compound & symmetry & method & G [GPa] \\
\hline
Sr(BrO$_3$)$_2$ (strontium bromate) & No. 61 & ML-r2SCAN+rVV10 & 20.7 \\